Estimated by a model fitted to DFT

monoclinic HfO2 (P21/c, No. 14), Lu on the Hf site complexed with Sn on the Hf site / surrogate HSE06 / binding energy (positive if they attract) (Lu_Hf(0) + Sn_Hf(0) → Lu_Hf–Sn_Hf(0)) 0.15 eV
α-Al2O3 (R-3c), Y on Al's site next to interstitial Co / ML-estimated HSE06 / binding energy (positive if they attract) (Fermi level at mid-gap) 0.24 eV
4H-SiC (P63mc, No. 186), C-on-Si antisite complexed with a vanadium interstitial defect / estimated HSE06 / binding energy (positive if they attract) (Fermi level at the conduction band's bottom) 1.8 eV
wurtzite AlN (P63mc), In on Al's site next to Sn on Al's site / ML-predicted HSE06 / binding energy (positive if they attract) (between neutral defects) 0.03 eV